Machine-learning estimates, not calculations

As on O's site next to a vacancy of O in monoclinic HfO2 in P21/c was studied in ML-HSE (remark: shallow levels aren't counted), where its donor level (1+/0) above E_v equals 4.3 eV. Within ML-HSE, K_i–Na_i in hexagonal La2O3 (remark: shallow levels aren't counted) is found to have a transition level (2+/0) above E_v of 4.95 eV. Within ML-predicted HSE, Ta on Al's site next to interstitial Li in alpha-Al2O3 in R-3c is found to have a binding energy (Ta_Al′ + Li_i′ → (Ta_Al-Li_i)′′, positive if bound) of 2.24 eV. Si_C–Zn_Si in 4H-SiC was studied in ML-estimated HSE (remark: shallow levels aren't counted), where its donor level (1+/0) above E_v equals 0.7 eV. Within ML-HSE, Ag_Si–Si_i in c-Si is found to have a binding energy (neutral pair from neutral constituents, positive if bound) of 3.09 eV. O_P–Y_In in zinc-blende InP in F-43m was studied in estimated HSE, where its binding energy (O_P• + Y_In× → (O_P-Y_In)•, positive if bound) equals 0.6 eV. Within ML-HSE, Si on Ge's site next to Zr on Ge's site in alpha-quartz GeO2 in P3121 is found to have a binding energy (Si_Ge× + Zr_Ge× → (Si_Ge-Zr_Ge)×, positive if bound) of 0.06 eV. Within surrogate HSE, C on O's site next to interstitial Cu in cubic Sc2O3 in Ia-3 is found to have a binding energy (C_O•••••• + Cu_i• → (C_O-Cu_i)•••••••, positive if bound) of -0.69 eV.